the Pt₃Sn(111)/ZnWO₄(010) interface was studied in ML-r²SCAN+rVV10 (remark: this method failed a lab check), where its reversible work per unit area to separate the interface into two free surfaces equals 0.76 J/m^2.
Within ML-r²SCAN+rVV10, the Fe(110)/ZnO(101̄0) interface (remark: this method failed a lab check) is found to have a reversible work per unit area to separate the interface into two free surfaces of 2.16 J/m^2.
the Ir(111)/YB₆(111) interface was studied in ML-r²SCAN+rVV10 (remark: this method failed a lab check), where its reversible work per unit area to separate the interface into two free surfaces equals 3.29 J/m^2.
Within ML-r²SCAN+rVV10, the Sn(100)/TaC(001) interface (remark: this method failed a lab check) is found to have a reversible work per unit area to separate the interface into two free surfaces of 1.19 J/m^2.
the CuZn(110)/Nb₂O₅(110) interface was studied in ML-r²SCAN+rVV10 (remark: this method failed a lab check), where its reversible work per unit area to separate the interface into two free surfaces equals 0.83 J/m^2.
Au(111) on WSi-ended W5Si3(110) (W5Si3 structure) was studied in ML-r²SCAN+rVV10 (remark: this method failed a lab check), where its reversible work per unit area to separate the interface into two free surfaces equals 3.30 J/m^2.
Cd(0001) on MoB2(10−14) (rhombohedral MoB2 structure) was studied in ML-r²SCAN+rVV10 (remark: this method failed a lab check), where its reversible work per unit area to separate the interface into two free surfaces equals 1.77 J/m^2.
Within ML-r²SCAN+rVV10, the Al(001)/Si-terminated CoSi(111) interface (remark: this method failed a lab check) is found to have a reversible work per unit area to separate the interface into two free surfaces of 2.88 J/m^2.
Within ML-r²SCAN+rVV10, the Cr(110)/TeO₂(101) interface (remark: this method failed a lab check) is found to have a reversible work per unit area to separate the interface into two free surfaces of 3.04 J/m^2.
Within ML-r²SCAN+rVV10, the Cd(0001)/Al-terminated Nb₂AlC(0001) interface (remark: this method failed a lab check) is found to have a reversible work per unit area to separate the interface into two free surfaces of 1.73 J/m^2.
Within ML-r²SCAN+rVV10, the Bi(0001)/YAlO₃(100) interface (remark: this method failed a lab check) is found to have a reversible work per unit area to separate the interface into two free surfaces of 0.42 J/m^2.
the Pd(111)/B-terminated HfB₂(0001) interface was studied in ML-r²SCAN+rVV10 (remark: this method failed a lab check), where its reversible work per unit area to separate the interface into two free surfaces equals 4.65 J/m^2.
Within ML-r²SCAN+rVV10, the Y(0001)/SrVO₃(110) interface (remark: this method failed a lab check) is found to have a reversible work per unit area to separate the interface into two free surfaces of 3.18 J/m^2.
Within ML-r²SCAN+rVV10, the W(110)/TiSi(001) interface (remark: this method failed a lab check) is found to have a reversible work per unit area to separate the interface into two free surfaces of 4.32 J/m^2.
Sr(111) on Ta-ended Ta2N(10−11) (ε-Fe2N structure) was studied in ML-r²SCAN+rVV10 (remark: this method failed a lab check), where its reversible work per unit area to separate the interface into two free surfaces equals 2.23 J/m^2.
Sc(0001) on YPO4(100) (zircon structure) was studied in ML-r²SCAN+rVV10 (remark: this method failed a lab check), where its reversible work per unit area to separate the interface into two free surfaces equals 1.34 J/m^2.